Machine-learning estimates, not calculations

1. HfZrO4 [Pc], nearest-neighbor pair of a Be atom at an interstitial site and substitutional N on the O sublattice, an ordered alloy: estimated HSE06 (remark: shallow levels aren't counted) transition level below conduction band (+7/+5) 4.55 eV
2. β-Ga2O3, Zn on Ga's site next to interstitial N: surrogate HSE06 fixed-charge binding energy (q = +3) 0.26 eV
3. wurtzite GaN [P63mc], complex of Ag substituting for Ga and an Al atom occupying a Ga site: surrogate HSE06 binding energy (positive if they attract) (Fermi level at mid-gap) 0.07 eV
4. monoclinic HfO2 [P21/c], Ti replacing a Hf atom paired with a H atom at an interstitial site: ML-estimated HSE06 binding energy (positive if they attract) (between neutral defects) 2.28 eV
5. diamond-cubic Ge [Fd-3m], one Pd atom in place of a host Ge atom as a nearest neighbour of an interstitial O atom: ML-predicted HSE06 (remark: shallow levels aren't counted) ε(0/-1) measured down from the conduction band edge 0.29 eV
6. Si-I, complex formed by Na at an interstitial site and vanadium at an interstitial site: ML-hybrid DFT (HSE06) pairing energy (Na_i⁺ + vanadium_i⁰ ⇌ (Na_i–vanadium_i)⁺, > 0 is attractive) 0.34 eV
7. rhombohedral LaAlO3, Se-on-O substitution immediately neighbouring the Mn-on-La substitution: ML-HSE06 binding energy associated with Mn_La(+1) + Se_O(+4) → Mn_La–Se_O(+5) 0.81 eV
8. rock-salt MgO, extra, interstitial nitrogen atom beside substitutional gallium on the oxygen sublattice: estimated HSE06 (remark: shallow levels aren't counted) +4/+2 thermodynamic level below the CBM 4.79 eV
9. monoclinic ZrO2, In on the Zr sublattice directly beside S on the O sublattice: surrogate HSE06 (remark: shallow levels aren't counted) transition level above valence band (+7/+5) 0.24 eV
10. zinc-blende GaSb, single C atom replacing Ga next to the P-on-Sb substitution: ML-estimated HSE06 (remark: shallow levels aren't counted) thermodynamic charge transition level (+1/0) from the valence band 0.42 eV
11. diamond (C), O on C's site next to interstitial C: ML-predicted HSE06 charge-conserving binding energy for O_C(+1) + C_i(0) → O_C–C_i(+1) 4.61 eV
12. zinc-blende InP, interstitial Zr atoms, q = 0: surrogate r2SCAN energy barrier for diffusion (excluding formation) 1.35 eV